Q: What does ML-HSE06 give for amorphous Mg66Al21Si13 oxide (remark: a learned potential made the glass)?
A: The predicted band gap (tail states included) is 4.76 eV.

Task: estimate the ML-r2SCAN result for amorphous Sc58Al20Si11Ti11 oxide (remark: a learned potential made the glass).
Answer: predicted band gap (tail states included) 3.47 eV

Q: What does ML-HSE06 give for melt-quenched amorphous Al0.6Si0.4O1.24N0.31 (remark: a learned potential made the glass)?
A: The predicted band gap (tail states included) is 4.51 eV.

Task: estimate the ML-r2SCAN result for Si0.52Al0.39Sc0.09O1.012N0.499 glass (remark: a learned potential made the glass).
Answer: predicted band gap (tail states included) 3.15 eV

Task: estimate the ML-HSE06 result for amorphous Ge27Si16Se41S16 (remark: a learned potential made the glass).
Answer: predicted band gap (tail states excluded) 2.35 eV

Task: estimate the ML-r2SCAN+D3 result for Si18Te56S26 glass (remark: a learned potential made the glass).
Answer: predicted band gap (tail states excluded) 1.30 eV

Task: estimate the ML-HSE06 result for (Al2O3)0.328(Y2O3)0.272(SiO2)0.32(TiO2)0.08 glass (remark: a learned potential made the glass).
Answer: predicted band gap (tail states included) 4.87 eV

Q: What does ML-r2SCAN+D3 give for Ge38Te62 glass (remark: a learned potential made the glass)?
A: The predicted band gap (tail states excluded) is 0.89 eV.

Q: What does ML-r2SCAN+D3 give for As9Sb91 glass (remark: a learned potential made the glass)?
A: The predicted band gap (tail states excluded) is 1.07 eV.

Task: estimate the ML-r2SCAN result for (La2O3)0.372(SiO2)0.45(Al2O3)0.178 glass (remark: a learned potential made the glass).
Answer: predicted band gap (tail states included) 4.39 eV

Q: What does ML-HSE06 give for (TeO2)0.742(Y2O3)0.258 glass (remark: a learned potential made the glass)?
A: The predicted band gap (tail states included) is 3.83 eV.

Q: What does ML-HSE06 give for amorphous As60Ta23Al12Y5 oxynitride with 17% N (remark: a learned potential made the glass)?
A: The predicted band gap (tail states included) is 3.62 eV.

Q: What does ML-HSE06 give for Al16Te35Se49 glass (remark: a learned potential made the glass)?
A: The predicted band gap (tail states excluded) is 1.53 eV.

Q: What does ML-r2SCAN give for Si0.7Y0.3O1.439N0.274 glass (remark: a learned potential made the glass)?
A: The predicted band gap (tail states included) is 3.90 eV.

Task: estimate the ML-r2SCAN result for Ta0.48Si0.39Al0.13O1.777N0.265 glass (remark: a learned potential made the glass).
Answer: predicted band gap (tail states included) 2.98 eV

Q: What does ML-HSE06 give for amorphous Sb95Ti5 oxynitride with 26% N (remark: a learned potential made the glass)?
A: The predicted band gap (tail states included) is 2.64 eV.

Task: estimate the ML-HSE06 result for amorphous As17Ge24Si11Te40Se8 (remark: a learned potential made the glass).
Answer: predicted band gap (tail states excluded) 1.48 eV

Task: estimate the ML-r2SCAN result for (GeO2)0.69(MgO)0.31 glass (remark: a learned potential made the glass).
Answer: predicted band gap (tail states included) 3.46 eV

Task: estimate the ML-HSE06 result for Si0.5Y0.4Sc0.1O1.384N0.244 glass (remark: a learned potential made the glass).
Answer: predicted band gap (tail states included) 4.75 eV

Task: estimate the ML-HSE06 result for Ga8Si23Se69 glass (remark: a learned potential made the glass).
Answer: predicted band gap (tail states excluded) 2.64 eV

Task: estimate the ML-HSE06 result for Si0.53Sc0.31La0.16O1.135N0.42 glass (remark: a learned potential made the glass).
Answer: predicted band gap (tail states included) 4.36 eV

Q: What does ML-HSE06 give for (Y2O3)0.325(Al2O3)0.301(SiO2)0.244(TiO2)0.13 glass (remark: a learned potential made the glass)?
A: The predicted band gap (tail states included) is 4.81 eV.

Q: What does ML-r2SCAN+D3 give for amorphous As31Sb4Te55Se10 (remark: a learned potential made the glass)?
A: The predicted band gap (tail states excluded) is 1.03 eV.

Task: estimate the ML-r2SCAN result for (MgO)0.607(Al2O3)0.19(SiO2)0.202 glass (remark: a learned potential made the glass).
Answer: predicted band gap (tail states included) 3.88 eV